# Predictions of a model fitted to DFT for real and hypothetical materials (not first-principles results)

ML-r2SCAN predicts that the Ag host with Zn solute at T = 600 K has a Gibbs energy of GB segregation of -0.14 eV.